crystal	functional	remark	W_sep [J m-2]
Ca5P3O12F (11-20) on hexagonal Co (10-10)	ML-r²SCAN+rVV10	this method failed a lab check	1.09
R-3m TlBiTe2(0001) on I-42d MgSiAs2(101)	ML-r²SCAN+rVV10	this method failed a lab check	0.54
TaP (001) on AlN (11-20), fit 3	ML-r²SCAN+rVV10	this method failed a lab check	3.03
NbP (001) on HfRu (100), fit 3	ML-r²SCAN+rVV10	this method failed a lab check	4.79
Pmmn TaNi3(001) on P4mm BaTiO3(110)	ML-r²SCAN+rVV10	this method failed a lab check	1.78
BaTi2O5 (10-1) on c-BN (110)	ML-r²SCAN+rVV10	this method failed a lab check	1.43
TaAs (001) on Sc2Si2O7 (010)	ML-r²SCAN+rVV10	this method failed a lab check	1.90
Nb5Se4 (100) on Nb4O5 (100)	ML-r²SCAN+rVV10	this method failed a lab check	1.72
ZrS (001) on Bi2O3 (10-1)	ML-r²SCAN+rVV10	this method failed a lab check	0.73
V (110) on Ge (100)	ML-r²SCAN+rVV10	this method failed a lab check	3.27
TaIr3 (110) on YRh2 (100), fit 2	ML-r²SCAN+rVV10	this method failed a lab check	4.87
Sn (110) on SrN6 (113)	ML-r²SCAN+rVV10	this method failed a lab check	0.33
LaMg (110) on MgSe (100)	ML-r²SCAN+rVV10	this method failed a lab check	0.98
NdCd (110) on KHoS2 (0001)	ML-r²SCAN+rVV10	this method failed a lab check	0.26
P63/mmc Tc(0001) on P63/mmc Mg(10-11)	ML-r²SCAN+rVV10	this method failed a lab check	2.86
P3221 SiO2(10-10) on P-1 Te3SeO8(001)	ML-r²SCAN+rVV10	this method failed a lab check	1.84
MoN (10-10) on PtSb (10-10)	ML-r²SCAN+rVV10	this method failed a lab check	1.68
cubic TaN (100) on NiTe2 (0001)	ML-r²SCAN+rVV10	this method failed a lab check	1.35
ZrSi2 (021) on Ta2C (0001)	ML-r²SCAN+rVV10	this method failed a lab check	4.31
Na3AgO2 (011) on CuGaS2 (101)	ML-r²SCAN+rVV10	this method failed a lab check	1.28
Ca4P2O (001) on Ge2As2Te5 (0001), fit 2	ML-r²SCAN+rVV10	this method failed a lab check	0.49
Pnma Co2Si(001) on R-3m B6O(01-12)	ML-r²SCAN+rVV10	this method failed a lab check	3.34
Cu2ZnGeSe4 (001) on Sr3As4 (110)	ML-r²SCAN+rVV10	this method failed a lab check	0.81
I41/amd HfSiO4(110) on I-42m Ag2BaGeS4(110)	ML-r²SCAN+rVV10	this method failed a lab check	0.58
Fm-3m Al(100) on I41/amd ZrSiO4(100)	ML-r²SCAN+rVV10	this method failed a lab check	0.85
Li (110) on IrGe4 (0001)	ML-r²SCAN+rVV10	this method failed a lab check	2.23
C2/c Ta2O5(100) on I-4 Cu2ZnGeTe4(100)	ML-r²SCAN+rVV10	this method failed a lab check	0.35
FeCo (110) on YH2 (111)	ML-r²SCAN+rVV10	this method failed a lab check	2.48
Y2BiO2 (101) on trigonal SiO2 (01-11)	ML-r²SCAN+rVV10	this method failed a lab check	1.89
Si3Ge (112) [diamond structure (110)] on Bi2MgO6 (110)	ML-r²SCAN+rVV10	this method failed a lab check	4.77
TaB2 (0001) on InAs (110)	ML-r²SCAN+rVV10	this method failed a lab check	2.70
cubic C (111) on GaP (100)	ML-r²SCAN+rVV10	this method failed a lab check	3.58